According to ML-r2SCAN+rVV10, Ta₂CoS₆ (space group P1̄, No. 2) has a zero-point energy correction of 45 meV atom⁻¹.